Estimated by a model fitted to DFT

compound; method; remark; work of separation [J/m²]
cubic HfRu (110) deposited on tetragonal PdHg (101); estimated r2SCAN+rVV10; -; 3.12
cubic PdCu3 (100) deposited on rhombohedral titanium(III) oxide (0001); estimated r2SCAN+rVV10; -; 2.31
rhombohedral Pd20Te7 (01-12) deposited on fcc rhodium (110); estimated r2SCAN+rVV10; -; 3.3
monoclinic Ni3Sn4 (001) deposited on L10 NbIr (101); estimated r2SCAN+rVV10; -; 3.23
rhombohedral SmSI (0001) deposited on trigonal BaMg2P2 (0001); estimated r2SCAN+rVV10; -; 0.42
gallium (010)/palladium silicide (10−11) stack; estimated r2SCAN+rVV10; this method has passed no lab check, and failed one on pairs that react; 2.42
tetragonal yttrium disilicide (001) deposited on hexagonal technetium (10-10); estimated r2SCAN+rVV10; -; 4.23
P4/mmm FePt(001) on P6222 NbGe2(10-11); estimated r2SCAN+rVV10; -; 3.92
Pm-3m YPt3(111) on Fm-3m Cu(111); estimated r2SCAN+rVV10; -; 3.24
Pm-3m SrHg(110) on R-3c Ga2O3(01-12); estimated r2SCAN+rVV10; this method failed a lab check: work of separation; 1.67
aluminum (111)/nickel germanide (111) stack; estimated r2SCAN+rVV10; this method has passed no lab check, and failed one on pairs that react; 2.08
K(110) on CaSnO3(001) (orthorhombic perovskite structure); estimated r2SCAN+rVV10; this method failed a lab check: a work of adhesion's change between two substrates; 1.11